ML estimates for real and hypothetical materials (not simulated directly).

We ran ML-r²SCAN with spin–orbit coupling on SnIBr$_2$ in #12 and found that its r2SCAN gap with the coupling is 1.72 eV.